MgV<sub>6</sub>Au<sub>2</sub>S<sub>12</sub> [P1]; ML-r²SCAN+rVV10; predicted VBM–CBM gap: 0.1 eV
AuSe<sub>2</sub>F<sub>5</sub> [P1]; ML-r²SCAN+U+rVV10; predicted VBM–CBM gap: 1.8 eV
C<sub>11</sub>H<sub>7</sub>IFN<sub>3</sub>O [P-1]; ML-r²SCAN+rVV10; predicted VBM–CBM gap: 2.6 eV
In<sub>15</sub>ReTe<sub>16</sub>S<sub>8</sub> [P1]; ML-r²SCAN+rVV10; predicted VBM–CBM gap: 0.7 eV
K16Na16TiO3(ReO3)15 [P3]; ML-r2SCAN; predicted VBM–CBM gap: 1.0 eV
FeAl<sub>2</sub>TiN<sub>4</sub> [P3m1]; ML-r2SCAN; predicted VBM–CBM gap: 0.0 eV
KRbY2Ge2S8 [Pccn]; ML-r²SCAN+rVV10; predicted VBM–CBM gap: 2.6 eV
InSb<sub>3</sub>Se<sub>6</sub> [Pmn2<sub>1</sub>]; ML-TASK; predicted VBM–CBM gap: 1.5 eV
Li2RhVO2 [P-3m1]; ML-r2SCAN; predicted VBM–CBM gap: 0.0 eV
Ir2AuAs2 [I4/mmm]; ML-r2SCAN; predicted VBM–CBM gap: 0.0 eV
Sc<sub>3</sub>Mg<sub>6</sub>Ag [P2<sub>1</sub>/m]; ML-r2SCAN; predicted VBM–CBM gap: 0.0 eV
AlPt5 [R32]; ML-r2SCAN; predicted VBM–CBM gap: 0.0 eV
YRhAgAu [Pmmn]; ML-r2SCAN; predicted VBM–CBM gap: 0.0 eV
CuCdGaTe<sub>3</sub> [I-42d]; ML-r2SCAN; predicted VBM–CBM gap: 0.6 eV
GaMoAl [Cmcm]; ML-r2SCAN; predicted VBM–CBM gap: 0.0 eV
In2TcSe2BrCl13 [Fdd2]; ML-r²SCAN+rVV10; predicted VBM–CBM gap: 1.8 eV